1. monoclinic BaNbF7 (P2_1/m, no. 11): ML-DFT (r2SCAN) elastic tensor component C$_{33}$ 82 GPa
2. tetragonal La4Ce2TaPN10 (P4/ncc): ML-DFT (r2SCAN) elastic tensor component C$_{33}$ 272 GPa
3. tetragonal Mg$_2$VPt$_3$ (P4/mmm, #123): ML-DFT (r2SCAN) elastic tensor component C$_{33}$ 196 GPa
4. natroxalate (sodium oxalate): ML-DFT (r2SCAN) elastic tensor component C$_{33}$ 69 GPa
5. CoMn2N3 (Immm): ML-DFT (r2SCAN) elastic tensor component C$_{33}$ 416 GPa
6. CaSc2Zn2 (I4/mmm): ML-DFT (r2SCAN) elastic tensor component C$_{33}$ 84 GPa
7. hexagonal Li$_3$AuSiS$_7$ (P6$_3$, #173): ML-DFT (r2SCAN) elastic tensor component C$_{33}$ 67 GPa
8. Ta6Ti4Fe2Co3Au (C2/m): ML-DFT (r2SCAN) elastic tensor component C$_{33}$ 297 GPa
9. rhombohedral K$_2$Mg$_3$Nb$_{12}$O$_{34}$ (R3, #146): ML-DFT (r2SCAN) elastic tensor component C$_{33}$ 255 GPa
10. Ta5Cr4Al (P4/mmm): ML-DFT (r2SCAN) elastic tensor component C$_{33}$ 306 GPa
11. Ba2Ir2Zn (C2/m): ML-DFT (r2SCAN) elastic tensor component C$_{33}$ 82 GPa
12. monoclinic CsCaPSe$_4$ (P2$_1$/m, #11): ML-DFT (r2SCAN) elastic tensor component C$_{33}$ 38 GPa